According to ML-r2SCAN, Ca₂O₄Ti (P2₁/c) has a modulus of rigidity of 42.5 GPa.
According to ML-r²SCAN+rVV10, GeTe₄Zn₂ (I4̄) has a heat of formation of -0.30 eV atom⁻¹.
According to ML-HSE06, a potassium monovacancy in Ga₂KO₆V (C2/c) (remark: further charges may be stable) has a (0/+) level relative to the valence band maximum of 0.42 eV.
At the ML-r2SCAN level, Mn₃Mo₁₁N₁₄ (Imm2) shows an incompressibility of 302 GPa.
At the ML-r²SCAN+rVV10 level, BiCa₂IrN (P4/mmm) shows an ωp of 5.33 eV.
At the ML-DD-RSH-CAM level, a substitutional iodine impurity at the tellurium site in BaPdTe (I4₁md) (remark: further charges may be stable) shows a (0/+) level relative to the valence band maximum of 1.11 eV.
According to ML-r²SCAN with HSE06 band edges, the VIr₃/ZnO(101̄0) contact (remark: this method failed a lab check) has a φBn of -0.06 eV.
According to an ML model of the study of a defect (r²SCAN, against HSE06's band edges), a substitutional cobalt impurity at the tin site in O₁₆Sn₇Zr (Immm) (remark: further charges may be stable) has a defect formation energy at mid-gap under the most favorable growth conditions of 1.81 eV.
According to ML-r²SCAN+U, Cl₆H₁₈Ni₅O₂₄Th₂Zn₉ (I4̄) (remark: without LO-TO splitting) has a maximum zone-center phonon frequency (no LO-TO splitting) of 3775 cm⁻¹.
At the ML-GW (G₀W₀@r²SCAN) level, Cl₂Gd₂OSe (R3̄m) shows a predicted VBM–CBM gap of 4.52 eV.
According to ML-r²SCAN+rVV10, C₆H₁₄Nb₄O₂ (C2/c) has an incompressibility of 32.3 GPa.
According to ML-r²SCAN+rVV10, the cubic LaMg(100)/cubic Cu(110) interface, coincidence cell 2 (remark: this method failed a lab check) has a work of separation of 2.61 J/m².
At the ML-r²SCAN with hybrid band edges level, the interface between a-As₀.₇Mg₀.₃O₂.₀₅ and GaN (remark: a learned potential made the glass; this method failed a lab check) shows a ΔEc (As₀.₇Mg₀.₃O₂.₀₅ minus GaN) of 1.51 eV.
At the ML-r²SCAN+rVV10 level, amorphous Sb16Ge10Se74 (remark: a learned potential made the glass) shows a Young's modulus of elasticity of 15.7 GPa.
At the ML-r²SCAN+rVV10 level, NiAl(110) on top of antifluorite-type Li₂O(111) (remark: this method failed a lab check) shows a work of separation of 0.51 J/m².
According to ML-r2SCAN, Cu₂InNi₇Pt₂ (I4/mmm) has an electrical resistivity at 300 K of 7.8 micro-ohm cm.
At the ML-r2SCAN level, Ba₅O₁₅Pa₄ (P3̄c1) shows an optical permittivity ε_opt of 4.18.
At the ML-HSE06 level, MgHgZn2Se4 (I-4) shows a predicted VBM–CBM gap of 1.91 eV.
At the ML-r2SCAN level, AlSb₃Zr₂ (P4̄m2) shows a modulus of rigidity of 64 GPa.
According to ML-r2SCAN, BaHP (P222₁) has a predicted VBM–CBM gap of 1.29 eV.
According to ML-r2SCAN, the TaAl₃/Cd₂SeTe(110) contact has a specific interface energy γi of 1.22 J/m².
According to ML-r2SCAN, the (010) surface of SrTiSi2O7 (Cmcm) (from the bulk band edges) has an E_vac − E_VBM of 5.90 eV.
At the ML-HSE06 level, a substitutional manganese impurity at the erbium site in ErO₄P (I4₁/amd) (remark: further charges may be stable; 4f levels left out) shows a (−/0) level relative to the valence band maximum of 1.26 eV.
At the ML-r²SCAN+rVV10 level, non-crystalline ZrO₂-Nb₂O₅-TeO₂-GeO₂ (molar ratio 75.1:10.5:8.8:5.5) (remark: a learned potential made the glass) shows an energy of formation ΔEf of -3.20 eV atom⁻¹.